A fitted model's guesses for possibly hypothetical materials (not calculations)

ML-r2SCAN meta-GGA run on lithium cesium chromate (F4̄3m) finished: mean linear thermal expansion at 300 K = 20 ppm/K